Every entry in this file is a machine-learned estimate of what the listed functional would return, not a calculated or measured result. Some random noise has been added.

For Hf at an interstitial site bound to a vacant site bordered by two P in substitutional positions in diamond-cubic Ge (Fd-3m) (remark: all defects neutral), we find the estimated hybrid DFT (HSE06) interstitial-to-cluster binding energy to be 3.36 eV.
In the case of N at an interstitial site at the buried interface of Pt2Ga3-covered Si (111) (remark: an idealized interface), the segregation energy per atom (most stable interface position minus a position inside the semiconductor) from estimated DFT (r2SCAN) is -1.60 eV.
If estimated hybrid DFT (HSE06) is used for Na replacing B complexed with P replacing B in h-BN (P63/mmc, No. 194), the resulting binding energy (neutral pair from neutral constituents, positive = bound) is 4.7 eV.
Modelling a monovacancy with two Zn and two Si substituted in its first shell in Ge (remark: all defects neutral) with estimated hybrid DFT (HSE06), one finds that the overall binding energy is 2.0 eV.
Density functional theory with estimated hybrid DFT (HSE06) puts the binding energy (neutral defects, > 0 is attractive) for the Ca-La pair (Ca(W)–La(W)) in 2H-WSe2 (P63/mmc) at about 0.2 eV.
The estimated DFT (r2SCAN) result for the segregation energy (energy change on moving the dopant from inside the semiconductor to its most stable interface site) of an interstitial Cr atom at the Nb3Ge/Si (111) interface (remark: an idealized interface) is -2.13 eV.
We report the estimated hybrid DFT (HSE06) binding energy E$_b$ (neutral pair from neutral constituents, positive means attraction) for Cd on Si's site next to Nb on Si's site in diamond cubic Si (Fd-3m) as 1.18 eV.
The estimated DFT (r2SCAN) data give the best-site segregation energy for one B atom in place of a host Si atom in the interfacial region of Cu/Si (001) (remark: an idealized interface) as about -0.56 eV.
We consider the (H_C + Zn_Si) complex in 4H-silicon carbide, for which the estimated hybrid DFT (HSE06) binding energy E_b for neutral pair from neutral constituents (positive means attraction) is 2.65 eV.
Estimated hybrid DFT (HSE06) predicts the binding energy for neutral pair from neutral constituents (energy released on pairing) for a defect pair of a Be dopant on a Zr site and a B dopant on a Si site in zircon-type ZrSiO₄ to be 0.26 eV.
In estimated DFT (r2SCAN), the relaxed work of separation (cost per unit area of detaching the film, with the impurity on the more favourable face) associated with the Pd (001)-on-delafossite-type PtCoO2 (11-20) interface carrying F at a dose of 6.9e14 cm^-2 (remark: not checked against measurements) is 1.6 J m-2.
According to estimated hybrid DFT (HSE06), the E_bind for neutral defects (energy released on pairing) for a defect pair of a zinc dopant on a boron site and a gold dopant on a boron site in hexagonal BN equals 1.69 eV.
For the work of separation after relaxation for the Re (0001)/zircon-type YVO4 (100) interface with O at 1/4 monolayer coverage (remark: not checked against measurements), the estimated DFT (r2SCAN) value is 0.87 J m-2.
According to estimated DFT (r2SCAN), the separation energy per unit area (after relaxation, impurity kept on the side that minimizes the energy) for the Ir (001)/scheelite-type LiYF4 (112) interface with 3.2e14 atoms/cm² of Si (remark: not checked against measurements) equals 0.3 J m-2.
The estimated hybrid DFT (HSE06) functional places the neutral complex binding energy for the V_W defect and an adsorbed Hf atom on neighbouring sites in WSe2 monolayer at 6.06 eV.
Q: What is the estimated DFT (r2SCAN) best-site segregation energy (interface minus semiconductor interior) for substitutional Ga at the interface between MoSi2 (MoSi2 type) and Ge (110) (remark: an idealized interface)? A: 0.1 eV.
